Estimates, from a fitted model

The ML-estimated direct gap of Cu2.92Au0.08BiS3 is roughly 0.88 eV. The ML-estimated polycrystalline bulk modulus of Zr4AlC3 is roughly 140 GPa.